Machine-learning estimates for materials that may not exist (not simulated directly)

[ML-DFT-PBEsol] triclinic Ba9Ge2Bi2Sb9As2 (P1): bulk resistivity at room temperature = 146 μΩ·cm
[ML-DFT-r2SCAN] PdSbSe (P213): bulk resistivity at room temperature = 40.5 μΩ·cm
[ML-PBEsol with spin–orbit coupling] hexagonal TaSnS2 (P63/mmc): bulk resistivity at room temperature = 27.3 μΩ·cm
[ML-DFT-r2SCAN] CaIrGe (I41md): bulk resistivity at room temperature = 50 μΩ·cm
[ML-DFT-r2SCAN] OsRu3Be16Al4 (P3m1): bulk resistivity at room temperature = 26.8 μΩ·cm
[ML-DFT-r2SCAN] rhombohedral Y2CSe (R-3m): bulk resistivity at room temperature = 61 μΩ·cm
[ML-DFT-r2SCAN] tetragonal Cu4CaTeP (I4mm): bulk resistivity at room temperature = 26.3 μΩ·cm
[ML-DFT-PBEsol] tetragonal Bi2Rh3Sc2 (P4/mmm): bulk resistivity at room temperature = 37.6 μΩ·cm
[ML-DFT-r2SCAN] hexagonal CuPdBa (P63/mmc): bulk resistivity at room temperature = 13.8 μΩ·cm
[ML-DFT-r2SCAN] cubic TiSc3O (Pm-3m): bulk resistivity at room temperature = 100 μΩ·cm
[ML-DFT-r2SCAN] tetragonal Ni4ScSb2 (P42/mnm): bulk resistivity at room temperature = 38.8 μΩ·cm
[ML-DFT-r2SCAN] tetragonal InSc7BTe6 (P4mm): bulk resistivity at room temperature = 50 μΩ·cm
[ML-DFT-PBEsol] tetragonal Pd3Bi2Fe12Eu (I-4m2): bulk resistivity at room temperature = 34.6 μΩ·cm
[ML-DFT-r2SCAN] hexagonal AlNb3N2 (P63/mmc): bulk resistivity at room temperature = 63 μΩ·cm
[ML-DFT-r2SCAN] SmTi2Ir2 (I4/mmm): bulk resistivity at room temperature = 46.4 μΩ·cm
[ML-PBEsol with spin–orbit coupling] hexagonal Zr5Sb3B (P63/mcm): bulk resistivity at room temperature = 60 μΩ·cm
[ML-DFT-r2SCAN] Pr2Ir3Ge5 (Ibam): bulk resistivity at room temperature = 96 μΩ·cm
[ML-DFT-r2SCAN] hexagonal SrC6H (P-6m2): bulk resistivity at room temperature = 9.1 μΩ·cm
[ML-DFT-r2SCAN] hexagonal Fe3Y2Si (P63/mmc): bulk resistivity at room temperature = 80 μΩ·cm
[ML-PBEsol with spin–orbit coupling] monoclinic Pb3Mo2Sn2Y (Pm): bulk resistivity at room temperature = 88 μΩ·cm
[ML-DFT-r2SCAN] tetragonal Bi2PdTi4 (I4/mcm): bulk resistivity at room temperature = 132 μΩ·cm
[ML-PBEsol with spin–orbit coupling] Hf2ZrMo (P4/mmm): bulk resistivity at room temperature = 42.2 μΩ·cm
[ML-DFT-r2SCAN] CoPt5As (P4/mmm): bulk resistivity at room temperature = 22.8 μΩ·cm
[ML-DFT-PBEsol] CuSb2Te (P-3m1): bulk resistivity at room temperature = 28.7 μΩ·cm
[ML-DFT-PBEsol] trigonal Y5Na2B8 (P-31m): bulk resistivity at room temperature = 31.1 μΩ·cm
[ML-DFT-PBEsol] trigonal Sc3N2 (P-3m1): bulk resistivity at room temperature = 18.1 μΩ·cm
[ML-DFT-r2SCAN] Ti2Ni5Ge9C3 (P4322): bulk resistivity at room temperature = 54 μΩ·cm
[ML-DFT-r2SCAN] monoclinic V2TiC (C2/m): bulk resistivity at room temperature = 53 μΩ·cm
[ML-DFT-r2SCAN] cubic titanium(III) nitride (Fm-3m): bulk resistivity at room temperature = 16.7 μΩ·cm
[ML-PBEsol with spin–orbit coupling] cubic Ga4Ir4Ca3 (I-43m): bulk resistivity at room temperature = 115 μΩ·cm
[ML-DFT-r2SCAN] cubic Au2Ag15Mg3Y4 (Pm-3m): bulk resistivity at room temperature = 21.8 μΩ·cm
[ML-DFT-PBEsol] triclinic Be4ZrC3 (P-1): bulk resistivity at room temperature = 27.5 μΩ·cm